crystal; symmetry; theory; r2SCAN band gap before spin-orbit correction [eV]
F4KNaO2W; P4/nmm; ML-r2SCAN; 2.82
MoNaO6Sb; P-31c; ML-r2SCAN; 2.22
Ba2OSe3; P1; ML-r2SCAN; 1.03
K2Na2CuAgBi2; Pm; ML-r2SCAN; 0.75